Crystal	Symmetry	Functional	Resistivity times mean free path [×10⁻¹⁶ Ω m²]
Ni2V3	I4/mmm	ML-r2SCAN	10.7
Au6IrPd2Rh10Ru2	C2/m	ML-r2SCAN	9.9
CoMg11Y	C2/m	ML-r2SCAN	19.9
TlLa3S4	Cmmm	ML-r2SCAN	26.0
AsInSbY2	P2_1/m	ML-r2SCAN+rVV10	34.3
Cu3FeO4	I-42m	ML-r2SCAN	33.2
ordered FeGa0.5Al0.5	I4/mmm	ML-r2SCAN	14.7
GePtSc	I4_1md	ML-r2SCAN	18.2
N3NiRu2	P4/mmm	ML-r2SCAN	10.4
HfIrNbSc	F-43m	ML-r2SCAN	11.2
AuIr2Sc4	R-3m	ML-r2SCAN	16.3
Ca3Mg2Pd2Te4	P-3m1	ML-r2SCAN	74
CoLa6S2Se3	C2/m	ML-r2SCAN+rVV10	41.6
Nb2SeS2	P42/mmc	ML-r2SCAN+rVV10	28.1
Ni3Sr3Zn	Cmcm	ML-r2SCAN	24.9
Ru2Sb4Sr3	C2/m	ML-r2SCAN	40.1